Estimated by a model fitted to DFT

Compound & Space group & Case & Functional & Remark & Result \\
\hline
rutile TiO2 & P42/mnm & Cl interstitial beside a missing Ti atom & surrogate HSE06 & - & energy lowering upon pairing, v_Ti(0) + Cl_i(+1) → v_Ti–Cl_i(+1) 1.05 eV \\
monoclinic HfO2 & - & Al_Hf-Te_O complex & ML-predicted HSE06 & - & E_B (neutral) 3.03 eV \\
HfZrO4 & Pc & complex of Be in place of one Zr atom and Ta substituting for Hf, an ordered alloy & ML-predicted HSE06 & shallow levels aren't counted & ε(0/-1) − E_V 1.21 eV \\
wurtzite BeO & - & V_Be defect immediately neighbouring a single Sc atom replacing Be & ML-predicted HSE06 & shallow levels aren't counted & energy of the -1/-3 transition above the valence band top 8.99 eV \\
germanium & - & Al-on-Ge substitution immediately neighbouring O occupying one Ge site & estimated HSE06 & - & binding energy evaluated at the conduction band's bottom 1.12 eV \\
CdTe & F-43m & Bi migration by the interstitial mechanism, zinc-blende, charge +1 & surrogate r2SCAN & - & migration energy 0.89 eV \\
BAs & F-43m & Ru on interstitial sites with charge +1, zinc-blende & ML-predicted r2SCAN & - & migration energy 1.91 eV \\
bixbyite In2O3 & - & Be on In's site next to Cl on O's site & surrogate HSE06 & - & pair binding energy at total charge 0 1.37 eV \\